These calculated values have been blurred a little, so none is exact

Q: What does approximate HSE06 give for the C-H pair (C$_{As}$–H$_{i}$) in cubic BAs (F$\bar{4}$3m)?
A: The transition level above valence band (0/-1) is 1.17 eV.

Task: estimate the approximate HSE06 result for the Hf-Hf pair (Hf$_{Ga}$–Hf$_{Ga}$) in beta-Ga$_2$O$_3$ (C2/m).
Answer: binding energy (positive if they attract) (Fermi level at the conduction band's bottom) -0.25 eV

Q: What does approximate HSE06 give for the Be-vacancy pair (Be$_{Ga}$–V$_{Ga}$) in GaSb-I?
A: The binding energy (positive if they attract) (Fermi level at the conduction band's bottom) is -0.81 eV.

Task: estimate the approximate HSE06 result for the C-H pair (C$_{Si}$–H$_{i}$) in zinc blende SiGe (an ordered alloy) (remark: C_Si–H_i(+1) can rearrange into a lower defect; C_Si–H_i can rearrange into a lower defect; C_Si(0) can rearrange into a lower defect).
Answer: binding energy (positive if they attract) (C_Si(0) + H_i(+1) → C_Si–H_i(+1)) 1.17 eV

Q: What does approximate HSE06 give for Zr$_{i}$ migration in α-quartz SiO$_2$ (q = +2, unpaired electrons: 2)?
A: The migration barrier (along [0 0 1]) is 0.58 eV.

Task: estimate the approximate HSE06 result for the C-Li pair (C$_{O}$–Li$_{i}$) in monoclinic HfO$_2$ (P2$_1$/c).
Answer: transition level above valence band (0/-1) 2.64 eV

Task: estimate the approximate HSE06 result for F on O's site next to Ge on La's site in hexagonal La2O3 (P-3m1).
Answer: transition level above valence band (+2/0) 3.02 eV

Task: estimate the approximate HSE06 result for the Cu-vacancy pair (Cu$_{Ga}$–V$_{As}$) in zinc blende GaAs (F$\bar{4}$3m) (remark: v_As can rearrange into a lower defect).
Answer: binding energy (positive if they attract) (Cu_Ga(-2) + v_As(+1) → Cu_Ga–v_As(-1)) 1.07 eV

Q: What does approximate HSE06 give for the B-F pair (B$_{Si}$–F$_{i}$) in 4H-SiC (remark: B_Si–F_i can rearrange into a lower defect)?
A: The transition level above valence band (0/-2) is 2.02 eV.

Q: What does approximate HSE06 give for Zr$_{i}$ migration in orthorhombic Si$_2$N$_2$O (q = +2, unpaired electrons: 2)?
A: The migration barrier (along [0 0 1]) is 1.44 eV.

Task: estimate the approximate r²SCAN result for Zn migration by the vacancy mechanism in Al2O3 (R-3c) (corundum, on Al's site, paired with a vacancy of Al, charge -4) (remark: The guest and the vacancy have formal charges of one sign, so they may repel, and be kept together only by the definition).
Answer: migration barrier (along [1 2 -1]) 1.88 eV

Task: estimate the approximate HSE06 result for C on O's site next to C on O's site in monoclinic ZrO2 (P21/c) (remark: a level of C_O–C_O may be missing).
Answer: binding energy (positive if they attract) (C_O(-2) + C_O(-2) → C_O–C_O(-4)) -1.03 eV

Task: estimate the approximate HSE06 result for Mo on W's site next to a vacancy of Se in 2H-WSe2 (P63/mmc).
Answer: binding energy (positive if they attract) (Mo_W(0) + v_Se(0) → Mo_W–v_Se(0)) 0.03 eV

Q: What does approximate HSE06 give for Ga on In's site next to a vacancy of O in bixbyite In2O3 (Ia-3)?
A: The binding energy (positive if they attract) (Fermi level at mid-gap) is 0.54 eV.

Q: What does approximate HSE06 give for Ga migration by the interstitial mechanism in LaAlO3 (R-3c) (rhombohedral, charge +1)?
A: The migration barrier (in all three dimensions) is 0.78 eV.

Q: What does approximate HSE06 give for B on Ga's site next to Fe on Ga's site in wurtzite GaN (P63mc)?
A: The binding energy (positive if they attract) (Fermi level at the conduction band's bottom) is -0.29 eV.

Q: What does approximate HSE06 give for the Ga-Ga pair (Ga$_{Sn}$–Ga$_{Sn}$) in tetragonal SnO?
A: The binding energy (positive if they attract) (Ga_Sn(-1) + Ga_Sn(-1) → Ga_Sn–Ga_Sn(-2)) is -0.18 eV.

Q: What does approximate r²SCAN give for Fe$_{i}$ migration in rhombohedral TaLiO$_3$ (q = +3, unpaired electrons: 5) (remark: If the spin changes on the way, to 3 unpaired electrons, the barrier in r2SCAN could be as low as 2.51 eV)?
A: The migration barrier (in all three dimensions) is 2.7 eV.

Q: What does approximate HSE06 give for Hf on Al's site next to O on N's site in wurtzite AlN (P63mc)?
A: The binding energy (positive if they attract) (Hf_Al(+1) + O_N(+1) → Hf_Al–O_N(+2)) is -0.55 eV.

Task: estimate the approximate HSE06 result for the Sc-Y pair (Sc$_{Hf}$–Y$_{Hf}$) in ZrHfO$_4$ (Pc) (an ordered alloy).
Answer: binding energy (positive if they attract) (Sc_Hf(-1) + Y_Hf(-1) → Sc_Hf–Y_Hf(-2)) 0.05 eV

Q: What does approximate HSE06 give for the N-N pair (N$_{O}$–N$_{O}$) in MgO (Fm$\bar{3}$m)?
A: The transition level above valence band (+3/+2) is 1.49 eV.

Task: estimate the approximate r²SCAN result for Ge$_{i}$ migration in wurtzite BeO (q = 0).
Answer: migration barrier (within the (0 0 1) plane) 0.79 eV

Q: What does approximate r²SCAN give for Si$_{i}$ migration in rhombohedral YOF (q = +4) (remark: In r2SCAN a form with the displaced host atom further from the guest, or the host further rearranged, lies up to 0.3 eV below the lowest compact form; In r2SCAN the search met a form with two or more host atoms on other elements' sites, 2.6 eV under the path's top; The r2SCAN search in 96 sites also met a path whose top is at only about 1.6 eV; The lowest form's or the saddle's largest moves, in the smaller cell and then in HSE06, add up to over 0.8 Å, so HSE06's value is less sure)?
A: The migration barrier (within the (0 0 1) plane) is 2.3 eV.

Task: estimate the approximate HSE06 result for a sulfur divacancy (V$_{S}$–V$_{S}$) in tungstenite (WS$_2$) (P6$_3$/mmc) (remark: v_S–v_S(-2) has its parts in two layers).
Answer: transition level below conduction band (-1/-2) -0.08 eV